Estimates, from a fitted model

For each compound: ML-estimated isotropic shear modulus [gigapascals]; ML-estimated bulk modulus [gigapascals]; ML-estimated volume per atom [Å³]
BaF3K is 19 40 20
Cu0.92Pd0.08Sn is 36 80 18.5
BaNd2Eu2Te7 is 20 40 35
Mg2Ge0.0395Si0.7505Sn0.2Sb0.01 is 44 52 22
SeS2 is 7.3 11 26
Bi0.96Y0.04O (Fm-3m, cubic) is 28 73 18.2
tellurium(II) bromide is 7.5 13 34
Xe0.5Fe0.5 is 14 27 25
Cu3Si is 61 140 11.9
KTl3F10 is 19 48 14.8
Ti2ClN is 56 90 14.0